crystal & symmetry & theory & result \\
\hline
Sn12H26S2 & P-1 & ML-r2SCAN+rVV10 & P-wave velocity V_P 2.26 km/s \\
HgMn3S4 & #215 & ML-r2SCAN meta-GGA & widest phononic band gap 39 1/cm \\
FeMnNbY & #187 & ML-r2SCAN meta-GGA & ε_2^inter(0.5 eV) 61 \\
Sr2Y3ZnSn4 & P-4m2 & ML-r2SCAN meta-GGA & spectral width of the hyperbolic regime 0.000 eV \\